# Neural-network predictions for materials that may not exist (not simulated directly)

ML-DFT-r2SCAN run on CdZr2O5 in Pmmn finished: energy separation to the next conduction band = 0.76 eV